| formula | symmetry | functional | hole mass (in the ab plane) [m_e] |
|---|---|---|---|
| Y2TlMoI3Cl6 | No. 166 | ML-r2SCAN+U+rVV10 | 2.5 |
| CeMg2OsH8 | No. 164 | ML-DFT (r2SCAN) | 5 |